Machine-learning estimates, not calculations

According to estimated HSE06, substitutional W on the Hf sublattice paired with a Na interstitial in m-HfO2 has an energy gain upon W_Hf(+1) + Na_i(+1) → W_Hf–Na_i(+2) of -0.04 eV.